Approximate values: calculated results with some random noise added.

Our approximate HSE06 estimate of the binding energy of the complex for neutral pair from neutral constituents (energy cost of separating the pair) for Zr<sub>Y</sub>-Zr<sub>Y</sub> in bixbyite Y<sub>2</sub>O<sub>3</sub> is about 0.62 eV.
Question: For a defect pair of B incorporated on the C sublattice and vanadium incorporated on the Si sublattice in 4H-SiC, what is the binding energy of the complex for neutral pair from neutral constituents (energy cost of separating the pair) in approximate HSE06? Answer: about 1.8 eV.
For Be on C's site next to interstitial C in C (Fd-3m) (remark: Be_C–C_i(0) has rearranged away from the named sites), the approximate HSE06 binding energy of the complex for neutral pair from neutral constituents (energy cost of separating the pair) is about 6.48 eV.
Q: What is the approximate HSE06 binding energy of the complex for neutral pair from neutral constituents (energy cost of separating the pair) for P on Si's site next to a vacancy of Zr in ZrSiO4 (I41/amd) (remark: P_Si–v_Zr can rearrange into a lower defect; the host may rearrange around v_Zr(0))? A: about 4.64 eV.
For Hf<sub>Zr</sub>-V<sub>Zr</sub> in monoclinic ZrO<sub>2</sub> (P2<sub>1</sub>/c, No. 14) (remark: the host may rearrange around Hf_Zr–v_Zr(0); Hf_Zr–v_Zr can rearrange into a lower defect; the host may rearrange around v_Zr(0); v_Zr can rearrange into a lower defect), we find the approximate HSE06 binding energy of the complex for neutral pair from neutral constituents (energy cost of separating the pair) to be about -0.30 eV.
For Be<sub>Ga</sub>-Mg<sub>Ga</sub> in hexagonal GaN, we find the approximate HSE06 binding energy of the complex for neutral pair from neutral constituents (energy cost of separating the pair) to be about 0.37 eV.
The approximate HSE06 data give the binding energy of the complex for neutral pair from neutral constituents (energy cost of separating the pair) for Be<sub>Ga</sub>-Ti<sub>Ga</sub> in monoclinic Ga<sub>2</sub>O<sub>3</sub> as about 2.6 eV.
Approximate HSE06 | La<sub>Sr</sub>-H<sub>i</sub> in tetragonal SrTiO<sub>3</sub> (remark: sensitive to the host's soft mode; the perfect host can distort, which the reference lacks) | binding energy of the complex for neutral pair from neutral constituents (energy cost of separating the pair) | about -0.64 eV
The predicted binding energy of the complex for neutral pair from neutral constituents (energy cost of separating the pair) for Na<sub>Mg</sub>-H<sub>i</sub> in periclase (MgO), using approximate HSE06, is 5.9 eV.
